Task: estimate the ML-HSE06+D3 result for GaHgBaMgPo<sub>4</sub> [No. 82].
Answer: enthalpy of formation -0.66 eV per atom